Provenance: each value below was estimated by a machine-learned model emulating the named method, and none was calculated or measured. Some random noise has been added.

We report the estimated r2SCAN work of adhesion (energy per area to part the interface into relaxed surfaces, leaving the impurity where the energy is lower) for the interface between Nb(110) and HfSi(210) (FeB structure) containing F at a coverage of 2/3 ML (remark: not checked against measurements) as 1.1 J/m².
The estimated r2SCAN value of the impurity-modified work of separation for the interface between Y(0001) and rock salt-type HfC(001) containing 7.5 P atoms per square nanometre (remark: not checked against measurements) is 1.7 J/m2.
We consider the interface between Cu(111) and molybdite-type MoO3(100) containing Cl impurities at 3.5e14 cm⁻² (remark: not checked against measurements), for which the estimated r2SCAN work of separation after relaxation is 0.4 J/m².
With exchange and correlation described by estimated r2SCAN, the relaxed separation work for CuAu(101) in contact with TaSi2(11-21) (C40 structure) across an interface containing F at an areal density of 6.1 nm^-2 (remark: not checked against measurements) is 0.51 J/m2.
The estimated r2SCAN+rVV10 prediction for the relaxed work of separation (impurity left on the energetically preferred surface) of Nb(110) in contact with anti-CdI2-type Ta2C(01-11) across an interface containing 3.4 F atoms per square nanometre (remark: this method has passed no lab check, and failed one on pairs that react) is 2.4 J/m2.
